ML estimates for materials that may not exist (not first-principles results)

crystal; symmetry; case; method; formation energy [eV]
SrTa2O6; Pnma; neutral Sr vacancy, Sr-rich; ML-r²SCAN; 11.1
Au₂AgVSe₄ (gold silver vanadium selenide); C2; neutral Ag-site vacancy, μ_Ag at the Ag-rich limit; ML-r2SCAN+rVV10; 0.7
Sc2CSb; R-3m; neutral Sb vacancy, Sb-rich; ML-r²SCAN; 1.5
Ba₂SrCd₃Te₆ (barium strontium cadmium telluride); R3m; neutral Ba-site vacancy, μ_Ba at the Ba-rich limit; ML-r2SCAN+rVV10; 6.1
TlScO (thallium scandium oxide); P4/nmm; neutral Sc-site vacancy, μ_Sc at the Sc-rich limit; ML-r2SCAN+rVV10; 5.6
Zn3AuInO5; P3m1; neutral O vacancy, O-rich; ML-r2SCAN+U; 3.1
NaCuS (sodium copper sulfide); P4/nmm; neutral Cu-site vacancy, μ_Cu at the Cu-rich limit; ML-r2SCAN+rVV10; -0.3
intermetallic BaZn₂Al₄; Cmmm; neutral Zn-site vacancy, μ_Zn at the Zn-rich limit; ML-r²SCAN; 0.8
Zr4AlC2P; P-6m2; neutral C vacancy, C-rich; ML-r²SCAN; 2.9
ErTiN₂ (erbium titanium nitride); P4/mmm; neutral Er-site vacancy, μ_Er at the Er-rich limit; ML-r²SCAN; 3.2
Al₁₉CrO₃₀ (aluminum chromium oxide); P1; neutral O-site vacancy, μ_O at the O-rich limit; ML-r²SCAN; 6.4
CaHfO₃ (calcium hafnium oxide); Pnma; neutral Hf-site vacancy, μ_Hf at the Hf-rich limit; ML-r²SCAN; 16.5